Machine-learning estimates, not calculations

Q: What does surrogate hybrid DFT (HSE06) give for the Mn_i–Si_Al complex in alpha-aluminum(III) oxide (space group R-3c) (remark: shallow levels aren't counted)?
A: The (+5/+4) transition level above the valence band is 0.32 eV.

Task: estimate the estimated hybrid DFT (HSE06) result for Cu migration by the interstitial mechanism in C (space group Fd-3m) (diamond-cubic, charge +2).
Answer: migration barrier 0.63 eV

Task: estimate the estimated hybrid DFT (HSE06) result for the O_i–C_Ga complex in wurtzite gallium mononitride (space group P6_3mc) (remark: shallow levels aren't counted).
Answer: (+2/+1) double donor level above the valence band 0.26 eV

Q: What does ML-hybrid DFT (HSE06) give for iodine interstitial migration in scandium sesquioxide (space group Ia-3) (bixbyite, +1 charge state)?
A: The migration barrier is 1.43 eV.

Task: estimate the estimated hybrid DFT (HSE06) result for a vacancy of Hf next to interstitial K in monoclinic HfO2 (space group P21/c) (remark: shallow levels aren't counted).
Answer: (+1/0) donor level above the valence band 1.55 eV

Q: What does estimated DFT (r2SCAN) give for tungsten interstitial migration in gallium monoarsenide (space group F-43m) (zinc-blende, neutral)?
A: The migration barrier is 1.24 eV.

Task: estimate the ML-predicted hybrid DFT (HSE06) result for the Be_i–Sc_Al complex in wurtzite aluminium nitride (remark: shallow levels aren't counted).
Answer: (+2/0) transition level above the valence band 3.75 eV

Task: estimate the ML-estimated hybrid DFT (HSE06) result for the S_O–K_Si complex in alpha-quartz silicon(IV) oxide (space group P3_221) (remark: shallow levels aren't counted).
Answer: (−1/−2) double acceptor level above the valence band 4.83 eV

Q: What does estimated hybrid DFT (HSE06) give for the Li_i–C_i complex in diamond-cubic germanium (space group Fd-3m)?
A: The pair binding energy (energy cost of separating the pair) for Fermi level at the conduction band minimum is 0.96 eV.

Task: estimate the ML-predicted hybrid DFT (HSE06) result for Sc on In's site next to Si on As's site in CuAu-I ordered InGaAs2 (space group P-4m2) (an ordered alloy) (remark: shallow levels aren't counted).
Answer: (0/−1) acceptor level below the conduction band 0.57 eV

Task: estimate the ML-estimated hybrid DFT (HSE06) result for Ge on Ga's site next to interstitial H in zinc-blende GaSb (space group F-43m).
Answer: pair binding energy (energy cost of separating the pair) for (Ge_Ga–H_i) (q = +2) from Ge_Ga (q = +1) + H_i (q = +1) -0.2 eV

Q: What does estimated hybrid DFT (HSE06) give for the C_i–Cd_Hf complex in hafnium zirconate (space group Pc) (an ordered alloy) (remark: shallow levels aren't counted)?
A: The (−2/−4) transition level above the valence band is 4.1 eV.